A fitted model's guesses (not first-principles results):

* Ni2As in Fm-3m, As_Ni + Ni_As antisite pair, charge: 0: ML-DFT-r2SCAN energy cost of swapping two nearby atoms 3.13 eV